Cs4OsO4 in C2/m; ML-r²SCAN; average electron effective mass 11.6 m_e